Compound; Space group; System; Theory; Remark; Result
Ba3PuSe7; Imm2; -; ML-r2SCAN+rVV10; -; formation energy -1.80 eV per atom
S4 Sn1 Zn2 (001) surface; P-42m; -; ML-r2SCAN; -; surface energy 0.51 J/m²
YCu5/H-terminated diamond(111); -; -; ML-r2SCAN with HSE06 band edges; this method failed a lab check; electron barrier 3.82 eV
Al4 Au4 Sr1 (112) surface; Cmce; -; ML-RPBE; -; adsorption energy of CO by RPBE -0.50 eV
β-Al1.25In0.25Ga0.5O3/β-(In0.125Ga0.875)2O3 heterojunction, pseudomorphic on β-Al1.25Ga0.75O3(010); -; -; an ML model of a dielectric-dependent hybrid+SOC; this method failed a lab check; hole barrier from the first layer into the second -0.13 eV
O12 Rh1 Sb2 Sr4 Zr1; R-3m; -; ML-r2SCAN; -; shear modulus 82 GPa
F6 Ge1 Hf1; Fm-3m; -; ML-HSE06; -; estimated band gap 6.19 eV
Te4H5AgO6; P21; -; ML-r2SCAN+rVV10; -; hole mass 4.0 m_e
cubic AgCl(100)/cubic ZnGa2O4(100) interface; -; -; ML-r2SCAN+rVV10; this method failed a lab check; work of separation 1.08 J/m²
orthorhombic MoO3(100)/hexagonal MoSe2(0001) heterojunction; -; -; ML-r2SCAN+rVV10 with HSE06 band edges; -; valence offset (film less substrate) -2.73 eV
Ga1 Hf1 In1 O5; P2/m; -; ML-r2SCAN; -; static dielectric constant 13.3
Cu1 La2 O4; I4/mmm; -; ML-r2SCAN and HSE06; -; static dielectric constant 21.1
Ca4 N5 Re1 (130) surface; I4; -; ML-r2SCAN; -; surface energy 0.92 J/m²
Ce1 F8 Na2 Ni1; P-1; -; ML-r2SCAN+U; -; electron effective mass 31 electron masses
BaCuAsS4; I-4; -; ML-HSE06; -; electronic permittivity 5.43
cubic CuCl(110)/cubic PbS(110) interface; -; -; ML-r2SCAN+rVV10; this method failed a lab check; work of separation 0.58 J/m²
β-AlGaO3/β-Al0.25In0.5Ga1.25O3 on β-Ga2O3(001); -; -; an ML model of a dielectric-dependent hybrid+SOC; this method failed a lab check; hole barrier from the first layer into the second -0.30 eV
stack with a mixed oxide of promethium (50%) and samarium (50%) between amorphous SiO2 and amorphous HfO2 at a coverage of 10.9×10¹⁴ cations/cm²; -; -; ML-r2SCAN; "a learned potential made the glass; this method failed a lab check; the HfO2 is largely crystalline"; threshold shift -0.530 V
Te1 Zn1 (410) surface; Pa-3; -; ML-r2SCAN+rVV10; -; ionization energy 5.30 eV
Ag5 Al2 Gd3 O8 Se3; P-1; -; ML-r2SCAN; -; bulk modulus 102 GPa
TaC on AlN(000-1); -; -; ML-r2SCAN with HSE06 band edges; this method failed a lab check; electron barrier 2.83 eV
ErBeB2; Amm2; -; ML-r2SCAN; -; plasma frequency 4.71 eV
body-centered cubic Mo; -; dilute Nd impurity; ML-r2SCAN; -; heat of solution from its element 2.80 eV
Br2 Cl4 Li2 Pu1; C2/m; -; ML-r2SCAN+U; -; formation energy -1.92 eV per atom